Within ML-r2SCAN, a largely disordered Ba$_{3}$Al gate electrode on a-Al$_{2}$O$_{3}$, with 2 interfacial O atoms per nm² (remark: a learned potential made the glass; this method failed a lab check) is found to have an effective work function of 3.02 eV.
Within ML-HSE06, the Y$_{3}$ScGa$_{4}$O$_{12}$ (111) surface (Ia-3, no. 206) (from the bulk band edges) is found to have an ionization potential of 7.62 eV.
Within ML-HSE06+SOC, the interface of Zn$_{0.625}$Mg$_{0.375}$Se$_{0.3125}$Te$_{0.6875}$ with InAsSb (6.25% Sb), (001) orientation, at the in-plane lattice constant of GaSb (remark: this method failed a lab check) is found to have a conduction band lineup (InAs$_{0.9375}$Sb$_{0.0625}$ measured from Zn$_{0.625}$Mg$_{0.375}$Se$_{0.3125}$Te$_{0.6875}$) of -1.35 eV.
Within ML-r2SCAN, the neutral Ca vacancy in gittinsite (CaZrSi$_{2}$O$_{7}$) (Ca-rich growth conditions) is found to have an E$_{form}$ of 11.41 eV.
Within ML-HSE06, on the structure from r2SCAN+U, NiW$_{2}$O$_{6}$ (Pbcn, no. 60) is found to have an ion-clamped dielectric constant from the HSE06 hybrid functional of 6.21.
BaCaAl$_{4}$O$_{8}$ (P-31m, no. 162) was studied in ML-r2SCAN, where its optical permittivity ε$_{opt}$ equals 2.93.
Ba$_{2}$Mg$_{2}$Zn$_{5}$Cu$_{5}$Au (C2/m, no. 12) was studied in ML-r2SCAN, where its modulus of elasticity in shear equals 20.1 GPa.
amorphous Sr76Ta22La2 oxide was studied in ML-r2SCAN (remark: a learned potential made the glass), where its static relative permittivity equals 14.3.
Al on Zn's site in Zn4Se3S (P-43m) was studied in ML-HSE06 (remark: further charges may be stable), where its E(+/0) - E$_{VBM}$ equals 2.58 eV.
Within ML-r2SCAN with HSE06 band edges, Pr on Li's site in Li5AuO4 (I-4) (remark: further charges may be stable; 4f levels left out) is found to have an E(0/-) - E$_{VBM}$ of 3.16 eV.
Au and Pt on each other's sites in Cu$_{2}$Pt$_{3}$Au (P-31m, no. 162) (charge: 0) was studied in ML-r2SCAN, where its energy cost of swapping two nearby atoms equals 0.03 eV.
amorphous Sr0.9Sc0.1S1.05 on 4H-SiC was studied in ML-r2SCAN with hybrid band edges (remark: a learned potential made the glass; this method failed a lab check), where its conduction band lineup (Sr$_{0.9}$Sc$_{0.1}$S$_{1.05}$ measured from 4H-SiC) equals -0.15 eV.
a hexagonal Pd$_{2}$Si (10-10)/h-YInO$_{3}$ (10-10) stack was studied in ML-r2SCAN+rVV10 with HSE06 band edges (remark: this method failed a lab check), where its Schottky barrier Φ$_{n}$ equals 0.51 eV.
PbI$_{2}$ monolayer supported on NiSi$_{2}$ (111) was studied in ML-r2SCAN+rVV10 with HSE06 band edges (remark: this method failed a lab check), where its Schottky barrier Φ$_{n}$ equals 0.23 eV.
amorphous Si46Nb36S18 was studied in ML-r2SCAN (remark: a learned potential made the glass), where its static relative permittivity equals 17.6.
Within ML-r2SCAN, Sc$_{2}$Ga$_{5}$IrO$_{12}$ (P-1, no. 2) is found to have an electron band mass of 0.39 m₀.
The (110) surface of CaMn2(P2O7)2 (P1) was studied in ML-r2SCAN+U, where its ionization potential equals 7.48 eV.
Within ML-r2SCAN, quasi-harmonic to first order, Sc$_{4}$TePbO$_{7}$ (P2$_{1}$2$_{1}$2$_{1}$, no. 19) is found to have a mean linear thermal expansion coefficient at 300 K from r2SCAN of 7.7 ppm/K.
Within ML-r2SCAN, palladium in tungsten at 650 K is found to have a GB segregation free energy of -1.50 eV.
Within ML-r2SCAN+D3, amorphous Se24Ge76 (remark: a learned potential made the glass) is found to have a predicted energy gap excluding band tails of 1.26 eV.
the In$_{14}$CdSe (112) surface (P4/mmm, no. 123) was studied in an ML model of the study of adsorption in HSE06 (starting from r2SCAN's structures), where its HSE06-calculated hydrogen adsorption energy ΔE_H equals 0.44 eV.
Within ML-r2SCAN, InTi on amorphous HfSiO4 (remark: a learned potential made the glass) is found to have a work of separation with slabs frozen at the interface geometry of 0.76 J/m^2.
Within ML-r2SCAN+rVV10 with HSE06 band edges, perovskite LaLuO$_{3}$ (001) covered by orthorhombic HfGeTe$_{4}$ (010) is found to have a valence band lineup (HfGeTe$_{4}$ measured from LaLuO$_{3}$) of 1.90 eV.
K2TlNbSe4 (P212121) was studied in ML-HSEsol, where its formation energy from the elements equals -1.04 eV/atom.